Task: estimate the ML-r²SCAN with HSE06's shift result for melt-quenched amorphous Hf17.7Zn10.5W7.9O52.4N11.5 (remark: a learned potential made the glass; this method failed a lab check).
Answer: predicted Tauc gap 3.52 eV